Output of a DFT surrogate for materials that may not exist (not calculations).

When tetragonal Nb₃B₂(100) deposited on tetragonal KAlF₄(001) is calculated with ML-r2SCAN+rVV10 with HSE06 band edges (remark: this method failed a lab check), the barrier height Φ_Bn is 2.38 eV. We ran ML-r2SCAN+rVV10 with HSE06 band edges on fcc Pt(100) deposited on rhombohedral Bi₂Te₃(0001) (remark: this method failed a lab check) and found that its barrier height Φ_Bn is -0.49 eV. When L12 Ni₃Si(110) deposited on cubic GaSb(111)B, fit 2 is calculated with ML-r2SCAN+rVV10 with HSE06 band edges (remark: this method failed a lab check), the barrier height Φ_Bn is 0.61 eV. We ran ML-r2SCAN+rVV10 with HSE06 band edges on hexagonal Mg(0001) deposited on orthorhombic GaO₂H(100) (remark: this method failed a lab check) and found that its barrier height Φ_Bn is 0.34 eV. When hexagonal Be(0001) deposited on zinc-blende ZnTe(110) is calculated with ML-r2SCAN+rVV10 with HSE06 band edges (remark: this method failed a lab check), the barrier height Φ_Bn is 0.90 eV. We ran ML-r2SCAN+rVV10 with HSE06 band edges on cubic ScSb(100) deposited on tetragonal SrTiN₂(001) (remark: this method failed a lab check) and found that its barrier height Φ_Bn is 0.60 eV. When Fm-3m ThN(110) on I41/amd YVO4(100) is calculated with ML-r2SCAN+rVV10 with HSE06 band edges (remark: this method failed a lab check), the barrier height Φ_Bn is 0.35 eV. When orthorhombic PdSi(111) deposited on hexagonal MoS₂(0001) is calculated with ML-r2SCAN+rVV10 with HSE06 band edges (remark: this method failed a lab check), the barrier height Φ_Bn is 0.49 eV. When monoclinic TaAs₂(201̄) deposited on monoclinic Cu₂SiSe₃(010) is calculated with ML-r2SCAN+rVV10 with HSE06 band edges (remark: this method failed a lab check), the barrier height Φ_Bn is 0.69 eV. When Im-3m Na(110) on Fm-3m ZrO2(111) is calculated with ML-r2SCAN+rVV10 with HSE06 band edges (remark: this method failed a lab check), the barrier height Φ_Bn is 0.31 eV. We ran ML-r2SCAN+rVV10 with HSE06 band edges on cubic ScPd₃(111) deposited on tetragonal BaAu₂O₄(110) (remark: this method failed a lab check) and found that its barrier height Φ_Bn is 1.07 eV. When fcc Al(111) deposited on orthorhombic Si₂N₂O(010) is calculated with ML-r2SCAN+rVV10 with HSE06 band edges (remark: this method failed a lab check), the barrier height Φ_Bn is 3.82 eV.